1. monoclinic BaAlBO₄ [P2₁/c, #14], pair of B_Al and Al_B antisite defects, charge: 0: ML-r²SCAN antisite pair formation energy (nearby sites) 0.72 eV
2. trigonal calcium zirconium nitride (Ca₂ZrN₂) [P3̄m1, #164], pair of Ca_Zr and Zr_Ca antisite defects, charge: 0: ML-r²SCAN antisite pair formation energy (nearby sites) 1.24 eV
3. monoclinic MoSiO₅ [P2₁, #4], pair of Si_O and O_Si antisite defects, charge: 0: ML-r²SCAN antisite pair formation energy (nearby sites) 9.28 eV
4. NdMg2Rh9 [P4/mmm], Mg and Nd on each other's sites, charge: 0: ML-r²SCAN antisite pair formation energy (nearby sites) -0.37 eV
5. Ni3Sn [I4/mcm], Sn and Ni on each other's sites, charge: 0: ML-r²SCAN antisite pair formation energy (nearby sites) 2.00 eV
6. orthorhombic indium protactinium nitride (InPa₃N₆) [Cmc2₁, #36], pair of In_Pa and Pa_In antisite defects, charge: 0: ML-r²SCAN antisite pair formation energy (nearby sites) 1.60 eV
7. tetragonal iron silicide (FeSi₂) [P4/mmm, #123], pair of Fe_Si and Si_Fe antisite defects, charge: 0: ML-r²SCAN antisite pair formation energy (nearby sites) 3.83 eV
8. U3FeCo12 [Im-3m], Co and Fe on each other's sites, charge: 0: ML-r²SCAN antisite pair formation energy (nearby sites) -0.01 eV